crystal; symmetry; theory; normalized volume derivative of the magnetic moment, (V/M)(dM/dV)
CrMnPt6; Pccm; ML-r²SCAN; 0.6
Cu3Zn6Mn10B2; P21/m, #11; ML-r²SCAN; 0.7
Sn2CrF11; Iba2, #45; ML-r²SCAN+U; 0.0
Co3Ga5In2; P-31m, #162; ML-r²SCAN; 3.9
Ir2BaF12; P-1, #2; ML-r²SCAN+rVV10; 0.1
In2GaRh4Cu; P4/mmm, #123; ML-r²SCAN; 3.3
Ca2La2Ge2IrAu2; R3, #146; ML-r²SCAN; 0.8
Ni5Ga; Cmmm; ML-r²SCAN; 1.4